{"formula": "amorphous Al₁₉.₆B₉.₆Mg₈.₄Zr₄.₂O₅₃.₆N₄.₇", "xc": "ML-r2SCAN+rVV10", "remark": "a learned potential made the glass", "material density [g cm⁻³]": 3.17}
{"formula": "amorphous Ga-Ge-Si-O (cation ratio Ga:Ge:Si = 52:34:14)", "xc": "ML-r2SCAN+rVV10", "remark": "a learned potential made the glass", "material density [g cm⁻³]": 4.29}
{"formula": "amorphous Zr-Lu-O (cation ratio Zr:Lu = 55:45)", "xc": "ML-r2SCAN+rVV10", "remark": "a learned potential made the glass", "material density [g cm⁻³]": 7.16}
{"formula": "amorphous Ba/Hf-doped La₂O₃ (14 cation % Ba and 10 cation % Hf)", "xc": "ML-r2SCAN+rVV10", "remark": "a learned potential made the glass", "material density [g cm⁻³]": 6.35}
{"formula": "amorphous Na40Ga35Si13Mg12 oxide", "xc": "ML-r2SCAN+rVV10", "remark": "a learned potential made the glass", "material density [g cm⁻³]": 3.48}
{"formula": "amorphous Ge₂₂Si₁₁.₉O₆₂.₈N₃.₃", "xc": "ML-r2SCAN+rVV10", "remark": "a learned potential made the glass", "material density [g cm⁻³]": 3.25}
{"formula": "amorphous Si83Ca17 oxynitride with 57% N", "xc": "ML-r2SCAN+rVV10", "remark": "a learned potential made the glass", "material density [g cm⁻³]": 2.83}
{"formula": "amorphous N oxynitride with 70% N", "xc": "ML-r2SCAN+rVV10", "remark": "a learned potential made the glass", "material density [g cm⁻³]": 3.21}
{"formula": "amorphous Lu-Hf-Al-O (cation ratio Lu:Hf:Al = 46:38:16)", "xc": "ML-r2SCAN+rVV10", "remark": "a learned potential made the glass", "material density [g cm⁻³]": 8.58}
{"formula": "amorphous Ga-Sn-Al-Zn-O (cation ratio Ga:Sn:Al:Zn = 47:38:10:5)", "xc": "ML-r2SCAN+rVV10", "remark": "a learned potential made the glass", "material density [g cm⁻³]": 5.74}
{"formula": "amorphous germanium-antimony-selenium (26 at.% Ge, 21 at.% Sb and 53 at.% Se)", "xc": "ML-r2SCAN+rVV10", "remark": "a learned potential made the glass", "material density [g cm⁻³]": 4.94}
{"formula": "amorphous Mg52Bi48 oxide", "xc": "ML-r2SCAN+rVV10", "remark": "a learned potential made the glass", "material density [g cm⁻³]": 6.53}
{"formula": "amorphous Al/W-doped HfO₂ (15 cation % Al and 8 cation % W)", "xc": "ML-r2SCAN+rVV10", "remark": "a learned potential made the glass", "material density [g cm⁻³]": 8.41}
{"formula": "amorphous Sc28Se43Te29", "xc": "ML-r2SCAN+rVV10", "remark": "a learned potential made the glass", "material density [g cm⁻³]": 4.77}
{"formula": "amorphous NiB", "xc": "ML-DFT (r2SCAN)", "remark": "a learned potential made the glass", "material density [g cm⁻³]": 6.91}
{"formula": "amorphous B-Te-O (cation ratio B:Te = 66:34)", "xc": "ML-r2SCAN+rVV10", "remark": "a learned potential made the glass", "material density [g cm⁻³]": 3.70}
{"formula": "amorphous In46Zn41Zr10Sn3 oxide", "xc": "ML-r2SCAN+rVV10", "remark": "a learned potential made the glass", "material density [g cm⁻³]": 6.29}
{"formula": "amorphous Sc-W-O (cation ratio Sc:W = 62:38)", "xc": "ML-r2SCAN+rVV10", "remark": "a learned potential made the glass", "material density [g cm⁻³]": 5.19}
{"formula": "amorphous Hf₂₅Sr₁₆.₇O₄₁.₄N₁₆.₉", "xc": "ML-r2SCAN+rVV10", "remark": "a learned potential made the glass", "material density [g cm⁻³]": 7.37}
{"formula": "amorphous antimony-tellurium-sulfur (12 at.% Sb, 51 at.% Te and 37 at.% S)", "xc": "ML-r2SCAN+rVV10", "remark": "a learned potential made the glass", "material density [g cm⁻³]": 4.78}
{"formula": "amorphous Nb47La28Al25 oxide", "xc": "ML-r2SCAN+rVV10", "remark": "a learned potential made the glass", "material density [g cm⁻³]": 4.92}
{"formula": "amorphous gallium-germanium-tellurium-sulfur (21 at.% Ga, 56 at.% Ge, 16 at.% Te and 7 at.% S)", "xc": "ML-r2SCAN+rVV10", "remark": "a learned potential made the glass", "material density [g cm⁻³]": 5.18}
{"formula": "amorphous Pb-Nb-O (cation ratio Pb:Nb = 63:37)", "xc": "ML-r2SCAN+rVV10", "remark": "a learned potential made the glass", "material density [g cm⁻³]": 6.96}
{"formula": "amorphous Ti-Zn-Al-Ta-O (cation ratio Ti:Zn:Al:Ta = 69:20:6:5)", "xc": "ML-r2SCAN+rVV10", "remark": "a learned potential made the glass", "material density [g cm⁻³]": 4.47}
{"formula": "amorphous Hf-doped Ga₂O₃ (8 cation % Hf)", "xc": "ML-r2SCAN+rVV10", "remark": "a learned potential made the glass", "material density [g cm⁻³]": 5.68}
{"formula": "amorphous Sb68Ga3Se29", "xc": "ML-r2SCAN+rVV10", "remark": "a learned potential made the glass", "material density [g cm⁻³]": 5.79}
{"formula": "amorphous cobalt-tantalum-molybdenum-carbon (83 at.% Co, 7 at.% Ta, 5 at.% Mo and 5 at.% C)", "xc": "ML-DFT (r2SCAN)", "remark": "a learned potential made the glass", "material density [g cm⁻³]": 9.80}
{"formula": "amorphous Si82Co14Mg4 oxynitride with 50% N", "xc": "ML-r2SCAN+rVV10", "remark": "a learned potential made the glass", "material density [g cm⁻³]": 3.02}
{"formula": "amorphous Ge22As78", "xc": "ML-r2SCAN+rVV10", "remark": "a learned potential made the glass", "material density [g cm⁻³]": 4.86}
{"formula": "amorphous In33W13Te54", "xc": "ML-r2SCAN+rVV10", "remark": "a learned potential made the glass", "material density [g cm⁻³]": 6.47}
{"formula": "amorphous Si₁₉.₃Ge₁₃.₇Ba₄.₁O₄₈.₄N₁₄.₅", "xc": "ML-r2SCAN+rVV10", "remark": "a learned potential made the glass", "material density [g cm⁻³]": 3.56}
{"formula": "amorphous Te55Ge25Si20 oxide", "xc": "ML-r2SCAN+rVV10", "remark": "a learned potential made the glass", "material density [g cm⁻³]": 4.68}